Estimates for ideal, clean interfaces

| Formula | Method | Remark | Ideal work of separation (W_sep) [J m-2] |
|---|---|---|---|
| Fm-3m Th(100) on I4/mmm Ca4P2O(001) | estimated r2SCAN+rVV10 | this method failed a lab check: work of separation | 1.04 |
| Im-3m Ra(100) on Fm-3m KF(100) | estimated r2SCAN+rVV10 | this method failed a lab check: work of separation | 0.26 |